ML-HSE06+SOC gives the junction between In₀.₃₁₂₅Ga₀.₆₈₇₅As and In₀.₆₂₅Al₀.₃₇₅P, pseudomorphic on InP(001) a predicted band gap Eg of In₀.₃₁₂₅Ga₀.₆₈₇₅As of 0.6 eV.
ML-HSE06+SOC gives the junction between In₀.₁₈₇₅Ga₀.₈₁₂₅As and Al₀.₈₇₅Ga₀.₁₂₅As, pseudomorphic on GaP(001) a predicted band gap Eg of In₀.₁₈₇₅Ga₀.₈₁₂₅As of 1.1 eV.